Estimated by a model fitted to DFT

[surrogate r2SCAN+rVV10] TiB(210) (FeB structure)/Ca(111) interface (remark: this method has passed no lab check, and failed one on pairs that react): work of interfacial separation per unit area = 2.13 J m-2
[surrogate r2SCAN+rVV10] Pd₂Si(112̄1) (Fe2P structure)/Be(0001) interface (remark: this method has passed no lab check, and failed one on pairs that react): work of interfacial separation per unit area = 2.81 J m-2
[surrogate r2SCAN+rVV10] TiSi₂(010) (Cmcm) on an orthorhombic Zr₂Se(110) substrate: interface separation energy = 3.7 J m-2
[surrogate r2SCAN+rVV10] hexagonal AlTi₄N₃(0001) on a hexagonal Ti₂GaN(101̄1) substrate: interface separation energy = 4.14 J m-2
[surrogate r2SCAN+rVV10] orthorhombic PtGe₂(110) on a cubic NaI(100) substrate (remark: this method failed a lab check: work of separation): interface separation energy = 0.23 J m-2
[surrogate r2SCAN+rVV10] P-3m1 Ni2In3(0001) on P63/mmc Sm(0001): interface separation energy = 2.49 J m-2
[surrogate r2SCAN+rVV10] cubic NdTe(100) on a cubic Th(100) substrate: interface separation energy = 1.37 J m-2
[surrogate r2SCAN+rVV10] Fm-3m CoSi2(110) on F-43m InAs(110) (remark: this method failed a lab check: work of separation): interface separation energy = 1.44 J m-2
[surrogate r2SCAN+rVV10] P-1 HfZrO4(101) [baddeleyite (-101)] on Cmmm CdUO4(010): interface separation energy = 1.31 J m-2
[surrogate r2SCAN+rVV10] Fm-3m ThSe(100) on I41/amd LuPO4(110) (remark: this method failed a lab check: work of separation): interface separation energy = 0.78 J m-2
[surrogate r2SCAN+rVV10] In₂O₃(011̄2) (corundum structure)/Be(0001) interface (remark: this method failed a lab check: a work of adhesion's change between two substrates): work of interfacial separation per unit area = 2.02 J m-2
[surrogate r2SCAN+rVV10] rhombohedral As(0001) on a triclinic Te₃SeO₈(001) substrate (remark: this method failed a lab check: work of separation): interface separation energy = 0.19 J m-2
[surrogate r2SCAN+rVV10] Mo₂B(101) (CuAl2 structure)/Sr(001) interface (remark: this method has passed no lab check, and failed one on pairs that react): work of interfacial separation per unit area = 2.05 J m-2
[surrogate r2SCAN+rVV10] Pm-3n Mo3Ge(111) on Fm-3m Co2MnSi(111): interface separation energy = 5.31 J m-2
[surrogate r2SCAN+rVV10] Pm-3n Mo3Ga(100) on P4/nmm TaMoN(001): interface separation energy = 2.34 J m-2
[surrogate r2SCAN+rVV10] SiO₂(111) (α-cristobalite structure)/V(110) interface (remark: this method failed a lab check: a work of adhesion's change between two substrates): work of interfacial separation per unit area = 1.72 J m-2